Machine-learning estimates (not calculations)

triclinic Cs1 F8 H2 Tc1 in P-1, no. 2 by ML-DFT (r2SCAN) => bulk modulus 13.4 GPa
triclinic Pd3BaIn intermetallic in P-1, no. 2 by ML-DFT (r2SCAN) => formation energy -0.60 eV/atom
triclinic C12H24MnF6N4O2 in P-1, no. 2 by ML-r²SCAN+rVV10 => estimated band gap 2.48 eV
tetragonal WAl intermetallic in P4/nmm, no. 129, (001)-oriented surface by an ML model of the study of adsorption in HSE06+D4 (starting from r²SCAN's structures) => adsorption energy of H by HSE06+D4 -0.57 eV
monoclinic KMnGa2(PO4)3·2H2O in C2/c, no. 15 by ML-r²SCAN+U => bulk modulus 75 GPa
monoclinic calcium neptunium bismuth oxide (CaNp9Bi2O24) in C2, no. 5 by ML-DFT (r2SCAN) => electron effective mass 15.6 m_e
crystalline Zr3HfN4/a-HfO2 interface, interfacial oxygen 2 nm⁻² by ML-DFT (r2SCAN) (remark: a learned potential made the glass; this method failed a lab check) => effective work function 3.78 eV
BL Mg2S2O7F2 by ML-r²SCAN+rVV10 (remark: this method failed a lab check) => work of separation 0.281 J/m²
orthorhombic lutetium indium sulfide (Lu3InS6) in Pnnm, no. 58, (010)-oriented surface, from the bulk band edges by ML-hybrid DFT (HSE06) => ionization potential 6.64 eV
junction between AlAsSb (Sb content 12.5%) and In0.625Ga0.375As0.5P0.5, (001) orientation, at the in-plane lattice constant of GaAs by ML-HSE06 with spin–orbit coupling (remark: this method failed a lab check) => hole barrier from the first layer into the second -0.19 eV
triclinic Ac1 Ca2 Fe1 O14 P4 in P1, no. 1 by ML-r²SCAN+D4 => bulk modulus 75 GPa
tetragonal La3Pd2Ga3 intermetallic in P4/mnc, no. 128 by ML-DFT (r2SCAN) => plasma energy in r2SCAN 2.61 eV
KMgF3(100) (Pm-3m)/ScAs(100) (Fm-3m) interface by ML-r²SCAN+rVV10 (remark: this method failed a lab check) => work of separation 0.75 J/m²
tetragonal samarium palladium aluminum antimonide (Sm2Pd2AlSb) in I-42d, no. 122, O incorporated on the Sb sublattice (O_Sb) by ML-r²SCAN with HSE06 band edges (remark: further charges may be stable; 4f levels left out) => transition level above valence band (0/-1) 0.31 eV
trigonal Au3 Ga2 K1 Sn1 Te6 in P312, no. 149 by ML-G0W0 with spin-orbit coupling => estimated band gap 1.26 eV
Mn5Pb2Te2 in Cmce, (100) surface by ML-DFT (r2SCAN) => surface energy 0.28 J/m2